1. β-Al0.75In0.5Ga0.75O3–β-AlIn0.5Ga0.5O3 heterointerface on β-Al0.5In0.5GaO3(001): an ML model of a dielectric-dependent hybrid+SOC (remark: this method failed a lab check) conduction band offset ΔEc (positive if lower in β-Al0.75In0.5Ga0.75O3) 0.07 eV
2. β-In0.5Ga1.5O3–β-Al1.25In0.5Ga0.25O3 heterointerface on β-Al0.25In0.5Ga1.25O3(010): an ML model of a dielectric-dependent hybrid+SOC (remark: this method failed a lab check) conduction band offset ΔEc (positive if lower in β-In0.5Ga1.5O3) 0.84 eV
3. β-InScTe3/β-Al2O3 on β-Ga2O3(−201): an ML model of a dielectric-dependent hybrid+SOC (remark: this method failed a lab check) conduction band offset ΔEc (positive if lower in β-InScTe3) 1.78 eV
4. NaTaO3–LaScO3 heterointerface on LSAT(001): an ML model of a dielectric-dependent hybrid+SOC (remark: this method failed a lab check) conduction band offset ΔEc (positive if lower in NaTaO3) 2.18 eV
5. SrHf0.5Ti0.5O3–Ba0.5Ca0.5TiO3 heterointerface on KNb0.5Sb0.5O3(001): an ML model of a dielectric-dependent hybrid+SOC (remark: this method failed a lab check) conduction band offset ΔEc (positive if lower in SrHf0.5Ti0.5O3) -0.95 eV
6. LaScO3–KTaO3 heterointerface on NdScO3(001): an ML model of a dielectric-dependent hybrid+SOC (remark: this method failed a lab check) conduction band offset ΔEc (positive if lower in LaScO3) -2.53 eV
7. LaGa0.75Sc0.25O3/YScO3 on AgNbO3(001): an ML model of a dielectric-dependent hybrid+SOC (remark: this method failed a lab check) conduction band offset ΔEc (positive if lower in LaGa0.75Sc0.25O3) 0.32 eV
8. β-AlGaO3–β-Ga2O3 heterointerface on β-Al0.25In0.25Ga1.5O3(001): an ML model of a dielectric-dependent hybrid+SOC (remark: this method failed a lab check) conduction band offset ΔEc (positive if lower in β-AlGaO3) -0.88 eV